Neural-network predictions for real and hypothetical materials (not simulated directly):

Zn$_2$Sr$_3$P$_4$ [C2/m]
functional: ML-LAK
predicted direct band gap: 0.48 eV

WThBaN$_4$ [P2$_1$/m]
functional: ML-r2SCANh
predicted direct band gap: 3.50 eV